Estimated by a model fitted to DFT

surrogate HSE06 gives Ge on La's site next to N on O's site in hexagonal La2O3 (space group P-3m1) a pairing energy (isolated defects minus complex) for neutral defects of 2.66 eV.
ML-estimated HSE06 gives a N vacancy complexed with Cl incorporated on the N sublattice in wurtzite GaN (space group P6_3mc) a pairing energy (isolated defects minus complex) for (Cl_N-V_N)^{0} formed from Cl_N^{0} + V_N^{0} of 1.27 eV.
ML-estimated r²SCAN predicts that diffusion of interstitial Ca in zinc-blende GaP (space group F-43m) (charge state +2) has a migration barrier of 1.4 eV.
surrogate HSE06 predicts that interstitial K complexed with O on the Sc site in cubic Sc2O3 (space group Ia-3) has a pairing energy (isolated defects minus complex) for (O_Sc-K_i)^{3+} formed from O_Sc^{2+} + K_i^{+} of 0.46 eV.
ML-estimated HSE06 predicts that a Si self-interstitial complexed with interstitial Ni in Si-I has a pairing energy (isolated defects minus complex) for Fermi level in the middle of the gap of 0.61 eV.
surrogate HSE06 predicts that diffusion of interstitial Ga in bixbyite In2O3 (space group Ia-3) (charge state +3) has a migration barrier of 1.17 eV.
estimated HSE06 predicts that interstitial F complexed with Se incorporated on the O sublattice in monoclinic ordered Hf0.5Zr0.5O2 (space group Pc) (an ordered alloy) has a pairing energy (isolated defects minus complex) for (Se_O-F_i)^{6+} formed from Se_O^{6+} + F_i^{0} of 1.49 eV.
ML-estimated HSE06 predicts that P incorporated on the Hf sublattice complexed with Nb incorporated on the Hf sublattice in polar orthorhombic HfO2 (space group Pca2_1) has a pairing energy (isolated defects minus complex) for neutral defects of 0.51 eV.
ML-estimated HSE06 predicts that Ca on Sn's site next to P on O's site in rutile SnO2 (space group P42/mnm) (remark: shallow levels aren't counted) has a (4+/3+) CTL above the VBM of 1.2 eV.
ML-predicted HSE06 predicts that interstitial N complexed with interstitial F in ceria (CeO2) (remark: shallow levels aren't counted) has a (+/0) CTL above the VBM of 1.84 eV.
ML-estimated HSE06 gives interstitial C complexed with P incorporated on the Si sublattice in zircon-type HfSiO4 (remark: shallow levels aren't counted) a (-/3-) CTL above the VBM of 6.04 eV.
ML-HSE06 predicts that Sn incorporated on the Si sublattice complexed with Fe incorporated on the Si sublattice in β-Si3N4 (space group P6_3/m) (remark: shallow levels aren't counted) has a donor ionization energy (+/0) of 5.5 eV.
ML-estimated HSE06 predicts that Zn incorporated on the Al sublattice complexed with Ti incorporated on the Al sublattice in B3 AlAs has a pairing energy (isolated defects minus complex) for Fermi level at the valence band maximum of 0.39 eV.
ML-HSE06 gives diffusion of interstitial Cu in orthorhombic YF3 (space group Pnma) (charge state 0) a migration barrier of 0.69 eV.
estimated HSE06 gives a Zn vacancy complexed with Y incorporated on the Zn sublattice in zincite (ZnO) a pairing energy (isolated defects minus complex) for Fermi level in the middle of the gap of 1.29 eV.
surrogate HSE06 gives interstitial H complexed with I incorporated on the O sublattice in β-Ga2O3 a pairing energy (isolated defects minus complex) for neutral defects of -0.27 eV.
ML-predicted HSE06 gives Sr incorporated on the Ge sublattice complexed with Pd incorporated on the Si sublattice in zinc-blende Si0.5Ge0.5 (an ordered alloy) a pairing energy (isolated defects minus complex) for (Pd_Si-Sr_Ge)^{+} formed from Pd_Si^{0} + Sr_Ge^{+} of 1.17 eV.
ML-HSE06 gives interstitial H complexed with interstitial Be in zinc-blende GaAs a pairing energy (isolated defects minus complex) for neutral defects of 2.11 eV.
ML-HSE06 gives interstitial Co complexed with Nb incorporated on the B sublattice in h-BN (space group P6_3/mmc) a pairing energy (isolated defects minus complex) for (Nb_B-Co_i)^{0} formed from Nb_B^{0} + Co_i^{0} of 2.49 eV.
estimated HSE06 predicts that interstitial Fe complexed with a substitutional Al atom in diamond-cubic Ge (space group Fd-3m) has a pairing energy (isolated defects minus complex) for (Al_Ge-Fe_i)^{0} formed from Al_Ge^{-} + Fe_i^{+} of 0.55 eV.
surrogate HSE06 gives a Ga vacancy complexed with Sr incorporated on the In sublattice in monoclinic InGaZnO4 (space group P2/m) (an ordered alloy) a pairing energy (isolated defects minus complex) for neutral defects of 1.28 eV.
ML-HSE06 predicts that interstitial K complexed with Be incorporated on the Si sublattice in α-quartz SiO2 has a pairing energy (isolated defects minus complex) for (Be_Si-K_i)^{-} formed from Be_Si^{2-} + K_i^{+} of 2.84 eV.
estimated HSE06 predicts that interstitial O complexed with interstitial O in 2H-MoS2 has a pairing energy (isolated defects minus complex) for Fermi level at the conduction band minimum of 0.34 eV.
ML-estimated HSE06 predicts that Sc incorporated on the Al sublattice complexed with C incorporated on the O sublattice in α-Al2O3 (space group R-3c) (remark: shallow levels aren't counted) has a (6+/4+) CTL above the VBM of 1.01 eV.
estimated HSE06 predicts that Ca on Al's site next to Re on Al's site in wurtzite AlN (space group P63mc) (remark: shallow levels aren't counted) has a (2+/+) CTL below the CBM of 4.67 eV.
ML-HSE06 gives Hf incorporated on the Mg sublattice complexed with B incorporated on the Mg sublattice in B1 MgO a pairing energy (isolated defects minus complex) for (B_Mg-Hf_Mg)^{-} formed from B_Mg^{-} + Hf_Mg^{0} of 2.09 eV.
surrogate HSE06 gives interstitial Li complexed with interstitial H in cubic Y2O3 (space group Ia-3) a pairing energy (isolated defects minus complex) for (H_i-Li_i)^{2+} formed from H_i^{+} + Li_i^{+} of -0.19 eV.
ML-HSE06 gives Pd incorporated on the C sublattice complexed with Mo incorporated on the Si sublattice in 4H-SiC a pairing energy (isolated defects minus complex) for (Mo_Si-Pd_C)^{0} formed from Mo_Si^{0} + Pd_C^{0} of 1.7 eV.
estimated HSE06 gives Ba on Si's site next to Mn on Si's site in ZrSiO4 (space group I41/amd) (remark: shallow levels aren't counted) a (2-/3-) CTL above the VBM of 3.69 eV.
ML-predicted HSE06 gives interstitial H complexed with As incorporated on the O sublattice in rutile (TiO2) a pairing energy (isolated defects minus complex) for neutral defects of 1.56 eV.
ML-HSE06 predicts that Si on W's site next to Ta on W's site in 2H-WS2 (space group P63/mmc) (remark: shallow levels aren't counted) has a (2-/3-) CTL above the VBM of 1.27 eV.
estimated HSE06 predicts that interstitial K complexed with interstitial H in baddeleyite (ZrO2) has a pairing energy (isolated defects minus complex) for (H_i-K_i)^{2+} formed from H_i^{+} + K_i^{+} of -0.02 eV.